Estimated by a model fitted to DFT

Task: estimate the ML-HSE06 result for the vacancy–Lu complex (V_Hf–Lu_Hf) in o-hafnium oxide [Pca2_1].
Answer: pairing energy ((Lu_Hf–V_Hf)^2- from Lu_Hf^- + V_Hf^-, energy released on pairing) 0.06 eV